Surrogate-model predictions

MoSe2(0001) grown on SrY2O4(100) / ML-r2SCAN+rVV10 / work of separation W_sep: 0.4 J m-2
Fm-3m VH2(110) on Pbca PdSe2(001) / ML-r2SCAN+rVV10 (remark: this method failed a lab check: work of separation) / work of separation W_sep: 1.3 J m-2